Neural-network predictions for known or invented materials (not first-principles results):

We ran ML-r2SCAN with HSE06 band edges on the point defect Oᵢ in O₁₅Rb₂Si₄Sr₆ [C2/c] (at the allowed chemical potentials that minimize its formation energy) (remark: further charges may be stable) and found that its formation energy (EF = Eg/2) is 1.58 eV.

We ran ML-r2SCAN+rVV10 with HSE06 band edges on Au on Cd's site in Ag2CdSnSe2S2 [Fmm2] (in the growth that favours it most) (remark: further charges may be stable) and found that its formation energy (EF = Eg/2) is 0.88 eV.

We ran an ML model of the study of a defect (r2SCAN, against HSE06's band edges) on the point defect Agᵢ in silicon carbide [P6₃mc] (remark: further charges may be stable) and found that its E_form (mid-gap Fermi level, growth conditions favoring the defect) is 8.67 eV.

We ran ML-r2SCAN+rVV10 with HSE06 band edges on the point defect K_{Tb} in KSe₃TbZn [Cmcm] (at the allowed chemical potentials that minimize its formation energy) (remark: further charges may be stable) and found that its formation energy (EF = Eg/2) is 0.63 eV.

We ran ML-r2SCAN with HSE06 band edges on Pb on Bi's site in Bi2(SeO3)3 [P21/c] (in the growth that favours it most) (remark: further charges may be stable) and found that its formation energy (EF = Eg/2) is -0.12 eV.

When Al on Ge's site in CuGePS [R3m] (in the growth that favours it most) is calculated with ML-r2SCAN with HSE06 band edges (remark: further charges may be stable), the formation energy (EF = Eg/2) is 0.67 eV.

We ran ML-r2SCAN with HSE06 band edges on Ni on Y's site in YGaO3 [Pnma] (in the growth that favours it most) (remark: further charges may be stable) and found that its formation energy (EF = Eg/2) is 0.97 eV.

We ran ML-r2SCAN with HSE06 band edges on Na on Sr's site in Sr3Sc4O9 [Pnnm] (in the growth that favours it most) (remark: further charges may be stable) and found that its formation energy (EF = Eg/2) is -0.37 eV.

We ran an ML model of the study of a defect (r2SCAN, against HSE06's band edges) on interstitial H in CaSiO3 [C2/c] (remark: further charges may be stable) and found that its E_form (mid-gap Fermi level, growth conditions favoring the defect) is 1.10 eV.

We ran an ML model of the study of a defect (r2SCAN, against HSE06's band edges, with one trapped carrier's self-interaction removed) on the point defect P_{Si} in GeS₄Si [I4̄] (remark: further charges may be stable) and found that its E_form (mid-gap Fermi level, growth conditions favoring the defect) is 0.48 eV.

When the point defect La_{Ca} in calcium metagermanate [P1̄] (at the allowed chemical potentials that minimize its formation energy) is calculated with ML-r2SCAN with HSE06 band edges (remark: further charges may be stable), the formation energy (EF = Eg/2) is -0.61 eV.

We ran an ML model of the study of a defect (r2SCAN+rVV10, against HSE06's band edges) on the point defect Li_{Pa} in PaS₄Sc [R3̄m] (remark: further charges may be stable) and found that its E_form (mid-gap Fermi level, growth conditions favoring the defect) is 1.95 eV.

When the point defect Hᵢ in SeSn₂Te [Pm] is calculated with an ML model of the study of a defect (r2SCAN+rVV10, against HSE06's band edges) (remark: further charges may be stable), the E_form (mid-gap Fermi level, growth conditions favoring the defect) is 1.47 eV.

We ran an ML model of the study of a defect (r2SCAN, against HSE06's band edges) on the point defect Y_{Sb} in In₃₁O₄₈Sb [R3] (remark: further charges may be stable) and found that its E_form (mid-gap Fermi level, growth conditions favoring the defect) is 0.30 eV.

We ran ML-r2SCAN with HSE06 band edges on the point defect Hᵢ in GeN₄SiSr₂ [Ibca] (at the allowed chemical potentials that minimize its formation energy) (remark: further charges may be stable) and found that its formation energy (EF = Eg/2) is 1.07 eV.

We ran ML-r2SCAN with HSE06 band edges on La on Ca's site in Ca2Ge3O8 [C2/m] (in the growth that favours it most) (remark: further charges may be stable) and found that its formation energy (EF = Eg/2) is -0.27 eV.